# Estimates from a network trained on simulations for known or invented materials

We ran ML-r2SCAN on Cu3Co (#59) and found that its average interband ε₂ between 800 and 2500 nm is 44.3.
We ran ML-r2SCAN on AgSm3C (#221) and found that its average interband ε₂ between 800 and 2500 nm is 20.6.
When Sn2NiSc6 (#225) is calculated with ML-r2SCAN, the average interband ε₂ between 800 and 2500 nm is 27.7.
We ran ML-r2SCAN on Ga3Hg8 (C2/m) and found that its average interband ε₂ between 800 and 2500 nm is 54.6.
When Hf2Nb16Si3B10Mo (#11) is calculated with ML-r2SCAN, the average interband ε₂ between 800 and 2500 nm is 38.7.
When Ta2InRh (P4/mmm) is calculated with ML-r2SCAN, the average interband ε₂ between 800 and 2500 nm is 34.8.
We ran ML-r2SCAN on Zr4Ni3P8 (P-4m2) and found that its average interband ε₂ between 800 and 2500 nm is 39.6.
We ran ML-r2SCAN on Ce4Pd3Sb8 (Im-3m) and found that its average interband ε₂ between 800 and 2500 nm is 35.9.
When Al7Ag2Sr3 (#10) is calculated with ML-r2SCAN, the average interband ε₂ between 800 and 2500 nm is 38.1.
We ran ML-r2SCAN on ZnPd9Y2 (#123) and found that its average interband ε₂ between 800 and 2500 nm is 27.8.
We ran ML-r2SCAN on Sn5Ti6Sc6Zr4Sm4 (#127) and found that its average interband ε₂ between 800 and 2500 nm is 35.7.
We ran ML-r2SCAN+rVV10 on Ir3ThKSi3 (#129) and found that its average interband ε₂ between 800 and 2500 nm is 17.2.
We ran ML-r2SCAN on Mg2Ba3Zn4 (C2/m) and found that its average interband ε₂ between 800 and 2500 nm is 39.5.
When Ir3La3Ge7 (#38) is calculated with ML-r2SCAN, the average interband ε₂ between 800 and 2500 nm is 30.6.
When Tc3Zr3SiP2 (#189) is calculated with ML-r2SCAN, the average interband ε₂ between 800 and 2500 nm is 20.5.
We ran ML-r2SCAN on Zn4Zr3Y (#166) and found that its average interband ε₂ between 800 and 2500 nm is 25.7.
We ran ML-r2SCAN on CoPdMgAl (F-43m) and found that its average interband ε₂ between 800 and 2500 nm is 29.6.
We ran ML-r2SCAN on Pd10Bi3Ga3InMg3Y2 (#119) and found that its average interband ε₂ between 800 and 2500 nm is 37.2.
We ran ML-r2SCAN on IrPd3Lu2 (#166) and found that its average interband ε₂ between 800 and 2500 nm is 40.9.
We ran ML-r2SCAN+rVV10 on Ir3S8 (R-3) and found that its average interband ε₂ between 800 and 2500 nm is 3.9.
When NbCr2Si (#225) is calculated with ML-r2SCAN, the average interband ε₂ between 800 and 2500 nm is 22.8.
When Au6ZrGe2 (#12) is calculated with ML-r2SCAN, the average interband ε₂ between 800 and 2500 nm is 46.7.
We ran ML-r2SCAN on ordered In1.5Ga0.5Ni2P2IrPt (#26) and found that its average interband ε₂ between 800 and 2500 nm is 32.0.
We ran ML-r2SCAN+rVV10 on Sn4AuGe3 (#160) and found that its average interband ε₂ between 800 and 2500 nm is 31.9.